Rb<sub>2</sub>GaI<sub>3</sub>F<sub>2</sub> (P4/mmm, #123) by ML-r2SCAN+rVV10 => estimated band gap 2.11 eV
Rb<sub>2</sub>MnEuCl<sub>6</sub> (I4/mmm, #139) by ML-r2SCAN+U+rVV10 => estimated band gap 0.83 eV
Rh3S2OF3 (P42/mnm) by ML-r2SCAN meta-GGA => estimated band gap 0.00 eV
Mg<sub>2</sub>UTa<sub>2</sub>O<sub>10</sub> (P2<sub>1</sub>/c, #14) by ML-r2SCAN meta-GGA => estimated band gap 2.32 eV